In place of calculations or measurements, all entries below give a machine-learned model's estimate of what the named method would yield. Some random noise has been added.

For Fe substituting for Al with the B interstitial as its nearest neighbour in AlAs (F-43m), the ML-predicted HSE06 binding energy (drop in energy from two distant neutral defects to one neutral pair) is 3.02 eV.
If you need the neutral binding energy (referenced to the two isolated neutral defects, positive if pairing is favoured) for the nearest-neighbour pair of the Cd_Cu substitutional defect and interstitial Cl in Cu2O (Pn-3m), ML-predicted HSE06 gives 2.13 eV.
With the ML-predicted HSE06 functional, the pair binding energy for the Li-on-Hf substitution immediately neighbouring Li on the Hf sublattice in HfO2 (Pca21) (remark: all defects neutral) works out to about 0.36 eV.
Density functional theory with ML-predicted HSE06 puts the binding energy (neutral pair relative to its separate neutral parts, positive if bound) for Sb substituting for Ge with substitutional B on the Ge site as its nearest neighbour in germanium at 1.31 eV.
For RuO2 on Si(110) with the Sb-on-Si substitution at the interface (remark: an idealized interface), ML-predicted r2SCAN gives the bulk-to-interface segregation energy as 0.0 eV.
